Machine-learning estimates, not calculations

With ML-predicted r²SCAN+rVV10, we obtain for the YPtSb(100)/SrTe(100) interface a work of interfacial separation of 1.25 J/m².
With ML-predicted r²SCAN+rVV10, we obtain for the YPd3(110)/Ti9Se2(010) interface a work of interfacial separation of 2.93 J/m².
With ML-predicted r²SCAN+rVV10, we obtain for Ta-terminated 211 MAX-structured Ta2AlC(0001) covered by Li(110) (remark: this method has passed no lab check, and failed one on pairs that react) a work of separation (WoS) of 2.31 J/m².
With ML-predicted r²SCAN+rVV10, we obtain for the Cs2O(0001)/PbS(111) interface a work of interfacial separation of 0.39 J/m².
Calculations on C2/m Ga2O3(100) on Pmn21 AgCd2GaS4(110) with ML-predicted r²SCAN+rVV10 yield a work of interfacial separation of 0.42 J/m².
With ML-predicted r²SCAN+rVV10, we obtain for the Fe(110)/NiSi(011) interface a work of interfacial separation of 3.76 J/m².
Calculations on P4/mmm NbRu(101) on Pbcn AlTaO4(010) with ML-predicted r²SCAN+rVV10 (remark: this method failed a lab check: work of separation) yield a work of interfacial separation of 2.37 J/m².
With ML-predicted r²SCAN+rVV10, we obtain for the RbBr(100)/AgYTe2(001) interface a work of interfacial separation of 0.37 J/m².
With ML-predicted r²SCAN+rVV10, we obtain for P-6m2 WC(10-10) on P42/mnm GeO2(100) (remark: this method failed a lab check: work of separation) a work of interfacial separation of 1.33 J/m².
With ML-predicted r²SCAN+rVV10, we obtain for the TaAs(001)/ScNbO4(110) interface (remark: this method failed a lab check: work of separation) a work of interfacial separation of 1.15 J/m².
Calculations on the Ti(10-11)/Pd4Se(110) interface with ML-predicted r²SCAN+rVV10 yield a work of interfacial separation of 5.23 J/m².
Calculations on the V2AlC(0001)/Nb5N6(10-12) interface with ML-predicted r²SCAN+rVV10 yield a work of interfacial separation of 3.75 J/m².